Neural-network predictions for materials that may not exist.

amorphous Si51Ge24Al14W11 oxide by ML-r2SCAN meta-GGA (remark: a learned potential made the glass) => static dielectric constant 4.92